Properties predicted by machine learning for real and hypothetical materials

At the ML-r2SCAN+D3 level, Ge40As10S23Ga27 glass (remark: a learned potential made the glass) shows a predicted band gap E_g excluding band-tail states of 1.53 eV.
According to ML-DFT-r2SCAN, amorphous As66Y34 oxynitride with 36% N (remark: a learned potential made the glass) has a predicted band gap E_g including band-tail states of 2.74 eV.